Within ML-r²SCAN with HSE06's shift, Ge42As19In6Te33 glass (remark: a learned potential made the glass; this method failed a lab check) is found to have an estimated Tauc gap energy ET of 0.4 eV. Within ML-r²SCAN with HSE06's shift, 50MgO-34ZnO-16WO3 glass (mol%) (remark: a learned potential made the glass; this method failed a lab check) is found to have an estimated Tauc gap energy ET of 4.0 eV. Within ML-r²SCAN with HSE06's shift, 67.9SnO2-11.5In2O3-9.7Ga2O3-10.9ZnO glass (mol%) (remark: a learned potential made the glass; this method failed a lab check) is found to have an estimated Tauc gap energy ET of 2.3 eV. Within ML-r²SCAN with HSE06's shift, Si16Ge6Se62Te16 glass (remark: a learned potential made the glass; this method failed a lab check) is found to have an estimated Tauc gap energy ET of 1.4 eV. 60Ta2O5-27Bi2O3-13Nb2O5 glass (mol%) was studied in ML-r²SCAN with HSE06's shift (remark: a learned potential made the glass; this method failed a lab check), where its estimated Tauc gap energy ET equals 4.2 eV. amorphous Si84Sr16 oxynitride with 43% N was studied in ML-r²SCAN with HSE06's shift (remark: a learned potential made the glass; this method failed a lab check), where its estimated Tauc gap energy ET equals 5.1 eV. Within ML-r²SCAN with HSE06's shift, Sb53Se33Ta14 glass (remark: a learned potential made the glass; this method failed a lab check) is found to have an estimated Tauc gap energy ET of 0.7 eV. Within ML-r²SCAN with HSE06's shift, As4Te47Se49 glass (remark: a learned potential made the glass; this method failed a lab check) is found to have an estimated Tauc gap energy ET of 0.8 eV. Within ML-r²SCAN with HSE06's shift, Al18S82 glass (remark: a learned potential made the glass; this method failed a lab check) is found to have an estimated Tauc gap energy ET of 2.3 eV. 66ZrO2-12WO3-12HfO2-10TeO2 glass (mol%) was studied in ML-r²SCAN with HSE06's shift (remark: a learned potential made the glass; this method failed a lab check), where its estimated Tauc gap energy ET equals 4.2 eV. Within ML-r²SCAN with HSE06's shift, Ge26Se58S16 glass (remark: a learned potential made the glass; this method failed a lab check) is found to have an estimated Tauc gap energy ET of 1.8 eV. Within ML-r²SCAN with HSE06's shift, 33.3In2O3-41.3GeO2-25.3WO3 glass (mol%) (remark: a learned potential made the glass; this method failed a lab check) is found to have an estimated Tauc gap energy ET of 3.7 eV. amorphous Al53Mg22Zr14Si11 oxynitride with 35% N was studied in ML-r²SCAN with HSE06's shift (remark: a learned potential made the glass; this method failed a lab check), where its estimated Tauc gap energy ET equals 4.1 eV. Within ML-r²SCAN with HSE06's shift, 47.1La2O3-32.4TiO2-20.6SiO2 glass (mol%) (remark: a learned potential made the glass; this method failed a lab check) is found to have an estimated Tauc gap energy ET of 4.7 eV. Al0.62Zr0.2La0.18O0.885N0.477 glass was studied in ML-r²SCAN with HSE06's shift (remark: a learned potential made the glass; this method failed a lab check), where its estimated Tauc gap energy ET equals 3.9 eV. Within ML-r²SCAN with HSE06's shift, amorphous Zr69B24Ca7 oxynitride with 43% N (remark: a learned potential made the glass; this method failed a lab check) is found to have an estimated Tauc gap energy ET of 3.3 eV. 39.7Nb2O5-41.3HfO2-19La2O3 glass (mol%) was studied in ML-r²SCAN with HSE06's shift (remark: a learned potential made the glass; this method failed a lab check), where its estimated Tauc gap energy ET equals 4.4 eV. Within ML-r²SCAN with HSE06's shift, P20Te67S13 glass (remark: a learned potential made the glass; this method failed a lab check) is found to have an estimated Tauc gap energy ET of 0.6 eV. amorphous Ga47Ca29W24 oxide was studied in ML-r²SCAN with HSE06's shift (remark: a learned potential made the glass; this method failed a lab check), where its estimated Tauc gap energy ET equals 4.4 eV. Within ML-r²SCAN with HSE06's shift, 84.4HfO2-15.6P2O5 glass (mol%) (remark: a learned potential made the glass; this method failed a lab check) is found to have an estimated Tauc gap energy ET of 5.8 eV. Within ML-r²SCAN with HSE06's shift, 80.2TiO2-19.8Nb2O5 glass (mol%) (remark: a learned potential made the glass; this method failed a lab check) is found to have an estimated Tauc gap energy ET of 4.0 eV. amorphous Zr62Zn38 oxide was studied in ML-r²SCAN with HSE06's shift (remark: a learned potential made the glass; this method failed a lab check), where its estimated Tauc gap energy ET equals 4.9 eV. Within ML-r²SCAN with HSE06's shift, 77.4SiO2-15.1ZrO2-7.5B2O3 glass (mol%) (remark: a learned potential made the glass; this method failed a lab check) is found to have an estimated Tauc gap energy ET of 6.2 eV. 43.9HfO2-28.9TeO2-20.3WO3-7Sc2O3 glass (mol%) was studied in ML-r²SCAN with HSE06's shift (remark: a learned potential made the glass; this method failed a lab check), where its estimated Tauc gap energy ET equals 4.0 eV.